Values estimated by a neural network for real and hypothetical materials.

According to ML-HSE06, Mn at the Sr position in SrSnAs₂ (P2₁/c) (remark: further charges may be stable) has an E(0/−) - E_VBM of 0.9 eV.

At the ML-r2SCAN with HSE06 band edges level, Ti at the vanadium position in aluminum orthovanadate (AlVO₄) (P2/c) (remark: further charges may be stable) shows an E(0/−) - E_VBM of 0.8 eV.

At the ML-DD-RSH-CAM level, As at the S position in BiGaIr₂S₆ (P2₁/m) (remark: further charges may be stable) shows an E(0/−) - E_VBM of 0.1 eV.

According to ML-r2SCAN with HSE06 band edges, Ta on W's site in Rb2WO4 (C2/m) (remark: further charges may be stable) has an E(0/−) - E_VBM of 2.4 eV.

According to ML-r2SCAN+rVV10 with HSE06 band edges, a Se antisite on the Cl site in indium selenochloride (InSeCl) (P6₃/mmc) (remark: further charges may be stable) has an E(0/−) - E_VBM of 1.2 eV.

According to ML-r2SCAN+rVV10 with HSE06 band edges, N at the Te position in Ag₂SnTe₂Se (Cmc2₁) (remark: further charges may be stable) has an E(0/−) - E_VBM of 0.1 eV.

According to ML-r2SCAN+rVV10 with HSE06 band edges, Sb at the Se position in GeSiSe₃ (C2/m) (remark: further charges may be stable) has an E(0/−) - E_VBM of 0.7 eV.

According to ML-r2SCAN with HSE06 band edges, a Ta vacancy defect in HTa₃O₈ (C2/c) (remark: further charges may be stable) has an E(0/−) - E_VBM of 1.8 eV.